Surrogate-model predictions

Crystal, Functional, Remark, Work of separation W_sep [J m-2]
film of cubic BeSe (100) on sillenite Bi12GeO20 (100), ML-predicted r2SCAN+rVV10, -, 1.55
film of rhombohedral MgTiO3 (10-14) on cubic Y2Ti2O7 (110), ML-predicted r2SCAN+rVV10, -, 1.07
Im-3m V(100) on P63/mmc MgMoN2(0001), ML-predicted r2SCAN+rVV10, this method failed a lab check: work of separation, 1.82
film of rock-salt KF (100) on tetragonal BaHI (001), ML-predicted r2SCAN+rVV10, -, 0.14
film of orthorhombic ZnSb (010) on orthorhombic LaAsTe (001), ML-predicted r2SCAN+rVV10, -, 0.88
film of cubic V3Si (100) on cubic Rb2S (111), ML-predicted r2SCAN+rVV10, this method failed a lab check: work of separation, 0.97
Fm-3m Cu(110) on Cmcm HfSi2(021), ML-predicted r2SCAN+rVV10, -, 3.01
Pd (111)/calcite-structured MgCO3 (10−14) stack, ML-predicted r2SCAN+rVV10, this method failed a lab check: a work of adhesion's change between two substrates, 0.66
Fddd TiGe2(111) on Fm-3m Au(100), ML-predicted r2SCAN+rVV10, -, 2.01
AgMg (110)/orthorhombic perovskite-structured LaInO3 (100) stack, ML-predicted r2SCAN+rVV10, this method failed a lab check: a work of adhesion's change between two substrates, 1.64
film of AlB2-type YbSi2 (10-11) on monoclinic CoGe (100), ML-predicted r2SCAN+rVV10, -, 2.47
K (110)/Ga2O3 (010) (β-gallia type) stack, ML-predicted r2SCAN+rVV10, this method failed a lab check: a work of adhesion's change between two substrates, 1.5